Q: What does ML-r2SCAN meta-GGA give for Ag1 Cu2 Sc6 (R-3m, #166)?
A: The wavelength (dip in reflectance) is 473 nm.

Task: estimate the ML-r2SCAN meta-GGA result for Ca3 Cu2 La1 (P4/mmm, #123).
Answer: reflectance (550 nm) 61 %